# A fitted model's guesses for materials that may not exist (not first-principles results)

Calculations on amorphous SiO2/HfO2 with an oxide layer of 75% V and 25% P with ML-r2SCAN (remark: a learned potential made the glass; this method failed a lab check; the HfO2 is largely crystalline) yield a Vth change of -0.303 V. With ML-r2SCAN, we obtain for amorphous SiO2/HfO2 with a mixed-oxide dipole layer (75% Ce, 25% Mo) (remark: a learned potential made the glass; this method failed a lab check; the HfO2 is largely crystalline) a Vth change of -0.474 V. With ML-r2SCAN, we obtain for amorphous SiO2/HfO2 with an oxide layer of 75% Pa and 25% Sr (remark: a learned potential made the glass; this method failed a lab check; the HfO2 is largely crystalline) a Vth change of -0.366 V. With ML-r2SCAN, we obtain for amorphous SiO2/HfO2 with an oxide layer of Ta (remark: a learned potential made the glass; this method failed a lab check; the HfO2 is largely crystalline) a Vth change of -0.220 V. Calculations on amorphous SiO2/HfO2 with a mixed-oxide dipole layer (75% Cs, 25% Y) with ML-r2SCAN (remark: a learned potential made the glass; this method failed a lab check; the HfO2 is largely crystalline) yield a Vth change of -1.790 V. Calculations on amorphous SiO2/HfO2 with a mixed-oxide dipole layer (75% Ce, 25% Dy) with ML-r2SCAN (remark: a learned potential made the glass; this method failed a lab check; the HfO2 is largely crystalline) yield a Vth change of -0.458 V. With ML-r2SCAN, we obtain for amorphous SiO2/HfO2 with a mixed-oxide dipole layer (75% Ra, 25% Dy) (remark: a learned potential made the glass; this method failed a lab check; the HfO2 is largely crystalline) a Vth change of -0.944 V. Calculations on amorphous SiO2/HfO2 with a mixed-oxide dipole layer (75% Lu, 25% Tl) with ML-r2SCAN (remark: a learned potential made the glass; this method failed a lab check; the HfO2 is largely crystalline) yield a Vth change of -0.482 V. With ML-r2SCAN, we obtain for amorphous SiO2/HfO2 with a mixed-oxide dipole layer (75% Y, 25% Ta) (remark: a learned potential made the glass; this method failed a lab check; the HfO2 is largely crystalline) a Vth change of -0.284 V. With ML-r2SCAN, we obtain for amorphous SiO2/HfO2 with a mixed-oxide dipole layer (50% Ag, 50% Mg) (remark: a learned potential made the glass; this method failed a lab check; the HfO2 is largely crystalline) a Vth change of -0.789 V. With ML-r2SCAN, we obtain for amorphous SiO2/HfO2 with a mixed-oxide dipole layer (75% Gd, 25% Ba) (remark: a learned potential made the glass; this method failed a lab check; the HfO2 is largely crystalline) a Vth change of -0.748 V. With ML-r2SCAN, we obtain for amorphous SiO2/HfO2 with a mixed-oxide dipole layer (75% Al, 25% Ba) (remark: a learned potential made the glass; this method failed a lab check; the HfO2 is largely crystalline) a Vth change of -0.402 V.